Output of a DFT surrogate for materials that may not exist:

When Cr1 Na3 O4 (P4̄2m, No. 111) is calculated with ML-r2SCAN meta-GGA, the shear modulus is 19 GPa.
We ran ML-r2SCAN meta-GGA on Ga2 Ir2 Y1 (P4/nmm, No. 129) and found that its shear modulus is 36 GPa.
When Ba1 Tb2 Te4 (Pnma, No. 62) is calculated with ML-r²SCAN+rVV10, the shear modulus is 23 GPa.
We ran ML-r2SCAN meta-GGA on Ba3 K1 S12 Ti2 V2 (P4̄m2, No. 115) and found that its shear modulus is 18 GPa.
When Au2 Cu2 Si3 (Cmcm, No. 63) is calculated with ML-r2SCAN meta-GGA, the shear modulus is 35 GPa.
When Mo1 Nb1 O6 Pa1 (P3̄1c, No. 163) is calculated with ML-r²SCAN+U, the shear modulus is 72 GPa.
We ran ML-r2SCAN meta-GGA on MnTi4O10 (I41/a) and found that its shear modulus is 71 GPa.
When Ga4 Ru5 W1 (P4/mmm, No. 123) is calculated with ML-r2SCAN meta-GGA, the shear modulus is 107 GPa.
When Fe3O2F5 (Cc) is calculated with ML-r²SCAN+U, the shear modulus is 47 GPa.
When Y8Hf9B10N12 (C2) is calculated with ML-r2SCAN meta-GGA, the shear modulus is 169 GPa.
We ran ML-r²SCAN+rVV10 on C1 Np1 O5 (Pm, No. 6) and found that its shear modulus is 22 GPa.
We ran ML-r2SCAN meta-GGA on MgRu4PtAs (P4/mmm) and found that its shear modulus is 101 GPa.